# A fitted model's guesses

compound & functional & remark & result \\
\hline
junction between InxGa1−xP (x = 0.5) and InxGa1−xAs (x = 0.9375), pseudomorphic on GaAs0.375Sb0.625(001) & ML-HSE06 + SOC & this method failed a lab check & valence band offset of In0.5Ga0.5P with respect to In0.9375Ga0.0625As -0.29 eV \\
junction between In0.375Al0.4375Ga0.1875As and AlAs1−xSbx (x = 0.375), pseudomorphic on GaAs0.25Sb0.75(001) & ML-HSE06 + SOC & this method failed a lab check & valence band offset of In0.375Al0.4375Ga0.1875As with respect to AlAs0.625Sb0.375 -0.07 eV \\
junction between GaAs1−xSbx (x = 0.9375) and Al0.0625Ga0.9375P0.0625Sb0.9375, pseudomorphic on GaAs(001) & ML-HSE06 + SOC & this method failed a lab check & valence band offset of GaAs0.0625Sb0.9375 with respect to Al0.0625Ga0.9375P0.0625Sb0.9375 0.05 eV \\
Al0.875Ga0.125As0.625P0.375/GaAs0.3125P0.6875 on GaAs0.8125Sb0.1875(001) & ML-HSE06 + SOC & this method failed a lab check & valence band offset of Al0.875Ga0.125As0.625P0.375 with respect to GaAs0.3125P0.6875 -0.45 eV \\
junction between AlP1−xSbx (x = 0.3125) and Ge, pseudomorphic on Ge(001) & ML-HSE06 + SOC & this method failed a lab check & valence band offset of AlP0.6875Sb0.3125 with respect to Ge -0.84 eV \\
In0.625Ga0.375As/In0.25Al0.75As0.5625Sb0.4375 on In0.625Al0.375As(001) & ML-HSE06 + SOC & this method failed a lab check & valence band offset of In0.625Ga0.375As with respect to In0.25Al0.75As0.5625Sb0.4375 -0.06 eV \\
junction between AlAs1−xSbx (x = 0.375) and InxAl1−xAs (x = 0.75), pseudomorphic on GaSb(001) & ML-HSE06 + SOC & this method failed a lab check & valence band offset of AlAs0.625Sb0.375 with respect to In0.75Al0.25As 0.09 eV \\
Si/Si0.0625Ge0.9375 on Si0.75Ge0.25(001) & ML-HSE06 + SOC & this method failed a lab check & valence band offset of Si with respect to Si0.0625Ge0.9375 -0.86 eV \\
In0.5625Al0.0625Ga0.375As/In0.5625Al0.4375As on GaAs(110) & ML-HSE06 + SOC & this method failed a lab check & valence band offset of In0.5625Al0.0625Ga0.375As with respect to In0.5625Al0.4375As 0.20 eV \\
AlAs0.8125P0.1875/In0.75Al0.25P on ZnSe0.8125Te0.1875(110) & ML-HSE06 + SOC & this method failed a lab check & valence band offset of AlAs0.8125P0.1875 with respect to In0.75Al0.25P -0.01 eV \\
junction between HgS and InxAl1−xAs (x = 0.8125), pseudomorphic on InP(001) & ML-HSE06 + SOC & this method failed a lab check & valence band offset of HgS with respect to In0.8125Al0.1875As -0.55 eV \\
junction between ZnSe and In0.1875Al0.25Ga0.5625As0.5P0.5, pseudomorphic on GaAs(001) & ML-HSE06 + SOC & this method failed a lab check & valence band offset of ZnSe with respect to In0.1875Al0.25Ga0.5625As0.5P0.5 -0.58 eV \\
junction between In0.9375Ga0.0625As0.9375Sb0.0625 and GaAs, pseudomorphic on InP(110) & ML-HSE06 + SOC & this method failed a lab check & valence band offset of In0.9375Ga0.0625As0.9375Sb0.0625 with respect to GaAs 0.15 eV \\
junction between In0.9375Ga0.0625As0.1875P0.8125 and Zn0.3125Cd0.6875S0.4375Se0.5625, pseudomorphic on In0.625Ga0.375As(110) & ML-HSE06 + SOC & this method failed a lab check & valence band offset of In0.9375Ga0.0625As0.1875P0.8125 with respect to Zn0.3125Cd0.6875S0.4375Se0.5625 0.70 eV \\
junction between GaAs and AlAs1−xPx (x = 0.125), pseudomorphic on AlP(001) & ML-HSE06 + SOC & this method failed a lab check & valence band offset of GaAs with respect to AlAs0.875P0.125 0.70 eV \\
junction between InxGa1−xAs (x = 0.4375) and InxGa1−xP (x = 0.625), pseudomorphic on Ge(110) & ML-HSE06 + SOC & this method failed a lab check & valence band offset of In0.4375Ga0.5625As with respect to In0.625Ga0.375P 0.60 eV \\
junction between InxGa1−xP (x = 0.875) and Al0.4375Ga0.5625As0.0625Sb0.9375, pseudomorphic on InAs(001) & ML-HSE06 + SOC & this method failed a lab check & valence band offset of In0.875Ga0.125P with respect to Al0.4375Ga0.5625As0.0625Sb0.9375 -0.60 eV \\
junction between CdS and Al0.625Ga0.375As0.4375Sb0.5625, pseudomorphic on ZnTe(001) & ML-HSE06 + SOC & this method failed a lab check & valence band offset of CdS with respect to Al0.625Ga0.375As0.4375Sb0.5625 -1.51 eV \\
junction between InxAl1−xP (x = 0.6875) and Si, pseudomorphic on In0.25Ga0.75As(001) & ML-HSE06 + SOC & this method failed a lab check & valence band offset of In0.6875Al0.3125P with respect to Si -0.50 eV \\
junction between In0.5625Ga0.4375As0.9375P0.0625 and AlAs1−xSbx (x = 0.4375), pseudomorphic on GaSb(001) & ML-HSE06 + SOC & this method failed a lab check & valence band offset of In0.5625Ga0.4375As0.9375P0.0625 with respect to AlAs0.5625Sb0.4375 0.13 eV \\
In0.0625Al0.9375N/Mg0.3125Zn0.6875O on GaN(0001) & ML-HSE06 + SOC & this method failed a lab check & valence band offset of In0.0625Al0.9375N with respect to Mg0.3125Zn0.6875O -0.33 eV \\
junction between Si1−xSnx (x = 0.03125) and Al0.375Ga0.625As0.75P0.25, pseudomorphic on GaAs(001) & ML-HSE06 + SOC & this method failed a lab check & valence band offset of Si0.96875Sn0.03125 with respect to Al0.375Ga0.625As0.75P0.25 0.22 eV \\
junction between AlAs1−xSbx (x = 0.125) and Al0.8125Ga0.1875As0.4375Sb0.5625, pseudomorphic on InP(001) & ML-HSE06 + SOC & this method failed a lab check & valence band offset of AlAs0.875Sb0.125 with respect to Al0.8125Ga0.1875As0.4375Sb0.5625 -0.39 eV \\
junction between GaAs and AlAs1−xPx (x = 0.6875), pseudomorphic on InP(001) & ML-HSE06 + SOC & this method failed a lab check & valence band offset of GaAs with respect to AlAs0.3125P0.6875 0.70 eV \\
MgS/GaAs0.625P0.375 on GaAs(001) & ML-HSE06 + SOC & this method failed a lab check & valence band offset of MgS with respect to GaAs0.625P0.375 -2.32 eV \\
junction between HgxMg1−xSe (x = 0.125) and ZnxCd1−xTe (x = 0.9375), pseudomorphic on InP(001) & ML-HSE06 + SOC & this method failed a lab check & valence band offset of Hg0.125Mg0.875Se with respect to Zn0.9375Cd0.0625Te -1.59 eV \\
Al0.1875Ga0.8125As/In0.0625Al0.25Ga0.6875P on Al0.4375Ga0.5625P(001) & ML-HSE06 + SOC & this method failed a lab check & valence band offset of Al0.1875Ga0.8125As with respect to In0.0625Al0.25Ga0.6875P 0.73 eV \\
junction between Al0.25Ga0.75As0.875P0.125 and GaAs1−xSbx (x = 0.5), pseudomorphic on GaAs(110) & ML-HSE06 + SOC & this method failed a lab check & valence band offset of Al0.25Ga0.75As0.875P0.125 with respect to GaAs0.5Sb0.5 -0.87 eV \\
junction between Si1−xGex (x = 0.0625) and Si1−xGex (x = 0.4375), pseudomorphic on Si0.25Ge0.75(001) & ML-HSE06 + SOC & this method failed a lab check & valence band offset of Si0.9375Ge0.0625 with respect to Si0.5625Ge0.4375 -0.18 eV \\
junction between GaAs1−xSbx (x = 0.25) and AlxGa1−xAs (x = 0.75), pseudomorphic on GaAs(001) & ML-HSE06 + SOC & this method failed a lab check & valence band offset of GaAs0.75Sb0.25 with respect to Al0.75Ga0.25As 0.84 eV \\
junction between HgxCd1−xTe (x = 0.6875) and HgxCd1−xTe (x = 0.375), pseudomorphic on CdTe(110) & ML-HSE06 + SOC & this method failed a lab check & valence band offset of Hg0.6875Cd0.3125Te with respect to Hg0.375Cd0.625Te 0.14 eV \\
junction between Zn0.875Mg0.125S0.9375Te0.0625 and ZnS1−xTex (x = 0.5625), pseudomorphic on GaAs(001) & ML-HSE06 + SOC & this method failed a lab check & valence band offset of Zn0.875Mg0.125S0.9375Te0.0625 with respect to ZnS0.4375Te0.5625 -0.91 eV \\